a-La27.6Si13.8Ca1.7O29N27.9 | ML-r²SCAN+rVV10 (remark: a learned potential made the glass) | formation energy per atom (E_form): -2.49 eV atom⁻¹
amorphous Ti67Si33 oxide | ML-r²SCAN+rVV10 (remark: a learned potential made the glass) | formation energy per atom (E_form): -3.16 eV atom⁻¹
amorphous aluminum phosphorus oxide (Al0.66P0.34O1.84) | ML-r²SCAN+rVV10 (remark: a learned potential made the glass) | formation energy per atom (E_form): -2.92 eV atom⁻¹
amorphous aluminum lutetium silicon oxide (Al0.44Lu0.29Si0.27O1.635) | ML-r²SCAN+rVV10 (remark: a learned potential made the glass) | formation energy per atom (E_form): -3.31 eV atom⁻¹
a-Si-Li-O (cation ratio Si:Li = 78:22) | ML-r²SCAN+rVV10 (remark: a learned potential made the glass) | formation energy per atom (E_form): -2.90 eV atom⁻¹
amorphous Si45Hf46Al9 oxide | ML-r²SCAN+rVV10 (remark: a learned potential made the glass) | formation energy per atom (E_form): -3.29 eV atom⁻¹
amorphous Sn57Si29Hf14 oxide | ML-r²SCAN+rVV10 (remark: a learned potential made the glass) | formation energy per atom (E_form): -2.32 eV atom⁻¹
a-Ge-Se-Te (22 at.% Se and 5 at.% Te, balance Ge) | ML-r²SCAN+rVV10 (remark: a learned potential made the glass) | formation energy per atom (E_form): 0.07 eV atom⁻¹
a-Sb-S-Te-Hf (29 at.% S, 11 at.% Te and 7 at.% Hf, balance Sb) | ML-r²SCAN+rVV10 (remark: a learned potential made the glass) | formation energy per atom (E_form): -0.20 eV atom⁻¹
amorphous hafnium aluminum zirconium oxide (Hf0.65Al0.26Zr0.09O1.87) | ML-r²SCAN+rVV10 (remark: a learned potential made the glass) | formation energy per atom (E_form): -3.61 eV atom⁻¹
a-Te-Hf-In (26 at.% Hf and 9 at.% In, balance Te) | ML-r²SCAN+rVV10 (remark: a learned potential made the glass) | formation energy per atom (E_form): -0.60 eV atom⁻¹
a-Si-K-P-O (cation ratio Si:K:P = 84:11:5) | ML-r²SCAN+rVV10 (remark: a learned potential made the glass) | formation energy per atom (E_form): -2.90 eV atom⁻¹
a-Se-As-Ge (27 at.% As and 14 at.% Ge, balance Se) | ML-r²SCAN+rVV10 (remark: a learned potential made the glass) | formation energy per atom (E_form): -0.10 eV atom⁻¹
amorphous Fe66Ni25B9 | ML-r2SCAN meta-GGA (remark: a learned potential made the glass) | formation energy per atom (E_form): 0.06 eV atom⁻¹
a-Se-P-Si (47 at.% P and 3 at.% Si, balance Se) | ML-r²SCAN+rVV10 (remark: a learned potential made the glass) | formation energy per atom (E_form): -0.01 eV atom⁻¹
a-B22.7P13.3O57.6N6.4 | ML-r²SCAN+rVV10 (remark: a learned potential made the glass) | formation energy per atom (E_form): -2.29 eV atom⁻¹
amorphous Fe56B32P12 | ML-r2SCAN meta-GGA (remark: a learned potential made the glass) | formation energy per atom (E_form): -0.06 eV atom⁻¹
amorphous aluminum silicon sodium oxide (Al0.49Si0.47Na0.04O1.695) | ML-r²SCAN+rVV10 (remark: a learned potential made the glass) | formation energy per atom (E_form): -3.04 eV atom⁻¹
amorphous silicon sodium magnesium oxide (Si0.57Na0.31Mg0.12O1.415) | ML-r²SCAN+rVV10 (remark: a learned potential made the glass) | formation energy per atom (E_form): -2.83 eV atom⁻¹
amorphous silicon boron phosphorus zirconium oxide (Si0.45B0.25P0.22Zr0.08O1.985) | ML-r²SCAN+rVV10 (remark: a learned potential made the glass) | formation energy per atom (E_form): -2.76 eV atom⁻¹
amorphous tin indium tungsten germanium oxide (Sn0.73In0.17W0.06Ge0.04O1.975) | ML-r²SCAN+rVV10 (remark: a learned potential made the glass) | formation energy per atom (E_form): -1.78 eV atom⁻¹
Fe-Co-Hf metallic glass (41 at.% Co and 17 at.% Hf, balance Fe) | ML-r2SCAN meta-GGA (remark: a learned potential made the glass) | formation energy per atom (E_form): -0.02 eV atom⁻¹
amorphous zirconium titanium niobium oxide (Zr0.6Ti0.23Nb0.17O2.085) | ML-r²SCAN+rVV10 (remark: a learned potential made the glass) | formation energy per atom (E_form): -3.44 eV atom⁻¹
Bi-Ge metallic glass (21 at.% Ge, balance Bi) | ML-r²SCAN+rVV10 (remark: a learned potential made the glass) | formation energy per atom (E_form): 0.10 eV atom⁻¹
amorphous Co74Hf16W10 | ML-r2SCAN meta-GGA (remark: a learned potential made the glass) | formation energy per atom (E_form): 0.06 eV atom⁻¹
Si18.5B12.7Al5.1O63.7 glass | ML-r²SCAN+rVV10 (remark: a learned potential made the glass) | formation energy per atom (E_form): -2.84 eV atom⁻¹
a-Si19.5B8.6Y5.3Zr4.1O51.2N11.2 | ML-r²SCAN+rVV10 (remark: a learned potential made the glass) | formation energy per atom (E_form): -2.70 eV atom⁻¹
amorphous tellurium bismuth oxide (Te0.51Bi0.49O1.755) | ML-r²SCAN+rVV10 (remark: a learned potential made the glass) | formation energy per atom (E_form): -1.23 eV atom⁻¹
amorphous Ge88Co8Nb4 oxide | ML-r²SCAN+rVV10 (remark: a learned potential made the glass) | formation energy per atom (E_form): -1.77 eV atom⁻¹
a-Te-Ge-Se-Si (28 at.% Ge, 20 at.% Se and 7 at.% Si, balance Te) | ML-r²SCAN+rVV10 (remark: a learned potential made the glass) | formation energy per atom (E_form): -0.04 eV atom⁻¹
amorphous Sb38Ge16Te27S19 | ML-r²SCAN+rVV10 (remark: a learned potential made the glass) | formation energy per atom (E_form): -0.02 eV atom⁻¹
amorphous Zn40In25W23Ge12 oxide | ML-r²SCAN+rVV10 (remark: a learned potential made the glass) | formation energy per atom (E_form): -1.88 eV atom⁻¹